compound, space group, theory, result
Sr2NdInO, P4/mmm, ML-r²SCAN+rVV10, volume-normalized absorption cross section of a small nanosphere in water (700–1350 nm) 5.66 μm²/μm³
film of F-43m ScPdSb(100) on P-4m2 InGaAs2(100) [zincblende (110)], -, ML-r²SCAN+rVV10, shortest interfacial contact distance 2.50 angstrom
Al2TiSc, P63/mmc, ML-DFT (r2SCAN), absorptive part of the interband relative permittivity at 2 eV 19.3
InIr2Al2, C2/m, ML-DFT (r2SCAN), ρ 11.1 g cm⁻³